Surrogate-model predictions

estimated r2SCAN+rVV10 predicts that B1 KF(100) with a tetragonal ZnGa2Se4(001) overlayer has an ideal work of separation of 0.63 J/m^2.

estimated r2SCAN+rVV10 gives the interface between Nb(110) and quartz-structured GeO2(0001) (remark: this method failed a lab check: a work of adhesion's change between two substrates) an ideal work of separation of 2.06 J/m^2.

estimated r2SCAN+rVV10 gives Fm-3m LaTe(100) on Pm-3m TmAu(110) an ideal work of separation of 1.25 J/m^2.

estimated r2SCAN+rVV10 predicts that tetragonal Cu2WS4(001) with a tetragonal Pd4Se(100) overlayer (remark: this method failed a lab check: work of separation) has an ideal work of separation of 1.4 J/m^2.

estimated r2SCAN+rVV10 gives NaCl-type TbN(100) with a monoclinic NbAs2(10-1) overlayer (remark: this method failed a lab check: work of separation) an ideal work of separation of 1.1 J/m^2.

estimated r2SCAN+rVV10 gives trirutile ZnSb2O6(100) with a rock-salt ThGe(100) overlayer (remark: this method failed a lab check: work of separation) an ideal work of separation of 2.86 J/m^2.

estimated r2SCAN+rVV10 gives cubic BaS(100) with a B2 NdCd(111) overlayer (remark: this method failed a lab check: work of separation) an ideal work of separation of 0.91 J/m^2.

estimated r2SCAN+rVV10 gives Cmcm InI(010) on P41212 SiO2(100) an ideal work of separation of 1.43 J/m^2.

estimated r2SCAN+rVV10 gives Fm-3m CoSi2(111) on Pm-3m ZrRu(100) an ideal work of separation of 4.75 J/m^2.

estimated r2SCAN+rVV10 predicts that cubic Y2Ti2O7(100) with an orthorhombic Y4C5(110) overlayer (remark: this method failed a lab check: work of separation) has an ideal work of separation of 1.86 J/m^2.

estimated r2SCAN+rVV10 gives ReO3-type UO3(100) with a PbFCl-type LaSF(001) overlayer an ideal work of separation of 0.76 J/m^2.

estimated r2SCAN+rVV10 gives cubic ZnTe(110) with a face-centered cubic Pb(111) overlayer (remark: this method failed a lab check: work of separation) an ideal work of separation of 0.4 J/m^2.

estimated r2SCAN+rVV10 predicts that P-3m1 Mg3Sb2(0001) on P42/mnm GeO2(101) has an ideal work of separation of 1.92 J/m^2.

estimated r2SCAN+rVV10 predicts that monoclinic Cu6Sn5(001) with a hexagonal Tm(10-10) overlayer has an ideal work of separation of 2.93 J/m^2.

estimated r2SCAN+rVV10 gives rhombohedral CuInO2(01-12) with a body-centered cubic Nb(110) overlayer (remark: this method failed a lab check: work of separation) an ideal work of separation of 2.61 J/m^2.

estimated r2SCAN+rVV10 gives the interface between Ta(110) and NiGe(011) (remark: this method has passed no lab check, and failed one on pairs that react) an ideal work of separation of 3.68 J/m^2.

estimated r2SCAN+rVV10 predicts that face-centered cubic Pd(111) with a cubic Mo3Si(110) overlayer has an ideal work of separation of 4.72 J/m^2.

estimated r2SCAN+rVV10 predicts that face-centered cubic Al(100) with a body-centered cubic Nb(100) overlayer has an ideal work of separation of 3.62 J/m^2.

estimated r2SCAN+rVV10 gives P63/mmc Ti2InN(0001) on Fm-3m La(111) an ideal work of separation of 2.76 J/m^2.

estimated r2SCAN+rVV10 predicts that Cmcm CaTi2O4(001) on R-3 ZnGeO3(0001) (remark: this method failed a lab check: work of separation) has an ideal work of separation of 1.98 J/m^2.

estimated r2SCAN+rVV10 predicts that Pm-3m RuAl(110) on R3c Ag3AsS3(11-20) (remark: this method failed a lab check: work of separation) has an ideal work of separation of 1.9 J/m^2.

estimated r2SCAN+rVV10 predicts that Fm-3m NbN(100) on Pm-3m TmIn3(100) has an ideal work of separation of 2.22 J/m^2.

estimated r2SCAN+rVV10 predicts that rhombohedral AlF3(11-20) with a cubic SrCl2(110) overlayer has an ideal work of separation of 0.74 J/m^2.

estimated r2SCAN+rVV10 predicts that B2 TmTl(111) with a cubic LaRh2(111) overlayer has an ideal work of separation of 2.95 J/m^2.

estimated r2SCAN+rVV10 gives face-centered cubic Al(100) with a hexagonal Ti2InN(0001) overlayer an ideal work of separation of 4.1 J/m^2.

estimated r2SCAN+rVV10 gives monoclinic MoTe2(001) with a monoclinic Nb2Se(100) overlayer an ideal work of separation of 0.92 J/m^2.

estimated r2SCAN+rVV10 gives Fm-3m Au(110) on Fd-3m Bi2Ru2O7(100) an ideal work of separation of 1.32 J/m^2.

estimated r2SCAN+rVV10 predicts that I-42d ZnSnSb2(100) on F-43m InSb(100) has an ideal work of separation of 1.15 J/m^2.

estimated r2SCAN+rVV10 gives Pnma PtGe(011) on I4/mmm ZrH2(101) an ideal work of separation of 2.2 J/m^2.

estimated r2SCAN+rVV10 predicts that bct In(001) with a monoclinic MoO2(010) overlayer has an ideal work of separation of 0.86 J/m^2.

estimated r2SCAN+rVV10 predicts that B3 AlSb(100) with a hexagonal LiPd(10-10) overlayer (remark: this method failed a lab check: work of separation) has an ideal work of separation of 2.14 J/m^2.

estimated r2SCAN+rVV10 predicts that orthorhombic Sr2Si(001) with an orthorhombic Ru5Si3(010) overlayer (remark: this method failed a lab check: work of separation) has an ideal work of separation of 2.35 J/m^2.